olivine-type CoPO4 by ML-r2SCAN+U shifted to the HSE06 gap => η_max of an ideal 0.5 μm thick solar cell (direct transitions only) 8.6 %
C5H15Cl2NAsW [P-1] by ML-r2SCAN+rVV10 shifted to the HSE06 gap => η_max of an ideal 0.5 μm thick solar cell (direct transitions only) 1.4 %
C8H7LaO9 [P-1] by ML-r2SCAN+rVV10 shifted to the HSE06 gap => η_max of an ideal 0.5 μm thick solar cell (direct transitions only) 0.0 %
Cs3LiAg4H16N8 [I-4m2] by ML-r2SCAN shifted to the HSE06 gap => η_max of an ideal 0.5 μm thick solar cell (direct transitions only) 5.1 %
Ca5Mo2P7 [P-1] by ML-r2SCAN+rVV10 shifted to the HSE06 gap => η_max of an ideal 0.5 μm thick solar cell (direct transitions only) 22.8 %
Sr2LiSnF6 [Immm] by ML-r2SCAN+U shifted to the HSE06 gap => η_max of an ideal 0.5 μm thick solar cell (direct transitions only) 9.2 %
In2Mo2O9 [P-1] by ML-r2SCAN shifted to the HSE06 gap => η_max of an ideal 0.5 μm thick solar cell (direct transitions only) 0.1 %
PuNpSn2As4S7 [P-1] by ML-r2SCAN+rVV10 shifted to the HSE06 gap => η_max of an ideal 0.5 μm thick solar cell (direct transitions only) 26.3 %
Lu4Co3RuO12 [C2/m] by ML-r2SCAN+U shifted to the HSE06 gap => η_max of an ideal 0.5 μm thick solar cell (direct transitions only) 22.3 %
K2In2ZrSe6 [Pmn21] by ML-r2SCAN+rVV10 shifted to the HSE06 gap => η_max of an ideal 0.5 μm thick solar cell (direct transitions only) 15.6 %
HfTe3O8 [Ia-3] by ML-r2SCAN shifted to the HSE06 gap => η_max of an ideal 0.5 μm thick solar cell (direct transitions only) 0.0 %
K2Al2As2O [Imma] by ML-r2SCAN shifted to the HSE06 gap => η_max of an ideal 0.5 μm thick solar cell (direct transitions only) 7.3 %